Estimates for ideal, clean interfaces

[ML-estimated r2SCAN+rVV10] FeAl3Si2(001) with a NiMnSb(110) overlayer: work of separation = 2.38 J m-2
[ML-estimated r2SCAN+rVV10] NbB(111) with a PtGe(011) overlayer: work of separation = 2.96 J m-2
[ML-estimated r2SCAN+rVV10] hexagonal CdSe(0001)B with a Bi2GeTe4(0001) overlayer: work of separation = 0.39 J m-2
[ML-estimated r2SCAN+rVV10] Ti3Ge(110) with an YAg(111) overlayer: work of separation = 2.35 J m-2
[ML-estimated r2SCAN+rVV10] YCuS2(100) with a Pt2Si(100) overlayer (remark: this method failed a lab check: work of separation): work of separation = 1.48 J m-2
[ML-estimated r2SCAN+rVV10] Ta5Ge3(110) with a TbZn(111) overlayer: work of separation = 3.38 J m-2
[ML-estimated r2SCAN+rVV10] BaCu2O2(100) with a V(111) overlayer (remark: this method failed a lab check: work of separation): work of separation = 2.67 J m-2
[ML-estimated r2SCAN+rVV10] AlInP2(100) [zincblende (110)] with a Zr5Al3C(10-10) overlayer (remark: this method failed a lab check: work of separation): work of separation = 2.04 J m-2
[ML-estimated r2SCAN+rVV10] Cs2ZrCl6(111) with a Xe(111) overlayer: work of separation = 0.14 J m-2
[ML-estimated r2SCAN+rVV10] Ba2ZnN2(110) with a ScNiBi(110) overlayer: work of separation = 1.32 J m-2
[ML-estimated r2SCAN+rVV10] MnIr(112) with a Cu(111) overlayer: work of separation = 3.36 J m-2
[ML-estimated r2SCAN+rVV10] PtO2(010) with a MgV2O6(001) overlayer: work of separation = 1.87 J m-2
[ML-estimated r2SCAN+rVV10] Fm-3m Cu(111) on Pna21 MgSiN2(100) (remark: this method failed a lab check: work of separation): work of separation = 1.79 J m-2
[ML-estimated r2SCAN+rVV10] δ-NbN(100) with a TaP(103) overlayer: work of separation = 1.94 J m-2
[ML-estimated r2SCAN+rVV10] BaZnF4(110) with an Ag(111) overlayer (remark: this method failed a lab check: work of separation): work of separation = 0.4 J m-2
[ML-estimated r2SCAN+rVV10] Rb2P3(001) with a WC(10-10) overlayer (remark: this method failed a lab check: work of separation): work of separation = 0.66 J m-2
[ML-estimated r2SCAN+rVV10] NiAl(110) with a TaAs(001) overlayer: work of separation = 4.14 J m-2
[ML-estimated r2SCAN+rVV10] CaCrO4(110) with a NiB(111) overlayer (remark: this method failed a lab check: work of separation): work of separation = 0.9 J m-2
[ML-estimated r2SCAN+rVV10] P42/mnm TaO2(100) on Pnnm NiSb2(010): work of separation = 0.88 J m-2
[ML-estimated r2SCAN+rVV10] Sn(100) deposited on CaWO4(001) (remark: this method failed a lab check: a work of adhesion's change between two substrates): work of separation = 0.32 J m-2
[ML-estimated r2SCAN+rVV10] RbAu(110) with a Pt3Te4(0001) overlayer (remark: this method failed a lab check: work of separation): work of separation = 0.58 J m-2
[ML-estimated r2SCAN+rVV10] monoclinic Al2O3(100) with a Na3OCl(100) overlayer: work of separation = 0.74 J m-2
[ML-estimated r2SCAN+rVV10] Ni(111) on W-ended W2B(001) (CuAl2 structure) (remark: this method has passed no lab check, and failed one on pairs that react): work of separation = 5.45 J m-2
[ML-estimated r2SCAN+rVV10] MgIn2S4(100) with an AlP(100) overlayer: work of separation = 2.38 J m-2
[ML-estimated r2SCAN+rVV10] NbC(100) with a Tb(0001) overlayer: work of separation = 2.84 J m-2
[ML-estimated r2SCAN+rVV10] Y2Ti2O7(110) with a RbI(110) overlayer: work of separation = 0.51 J m-2
[ML-estimated r2SCAN+rVV10] Pmmn Cu3Sn(001) on I4/mmm SrGa4(103): work of separation = 1.53 J m-2
[ML-estimated r2SCAN+rVV10] RuP2(101) with a ZrGe2(010) overlayer (remark: this method failed a lab check: work of separation): work of separation = 3.2 J m-2
[ML-estimated r2SCAN+rVV10] NiSi(111) with a TmIn3(110) overlayer: work of separation = 2.71 J m-2
[ML-estimated r2SCAN+rVV10] HoRh(110) with a LiTl(111) overlayer: work of separation = 1.76 J m-2
[ML-estimated r2SCAN+rVV10] Co2FeAl(110) with a Hf3AlN(010) overlayer: work of separation = 4.18 J m-2
[ML-estimated r2SCAN+rVV10] NbP(001) with a TiRu(110) overlayer: work of separation = 4.39 J m-2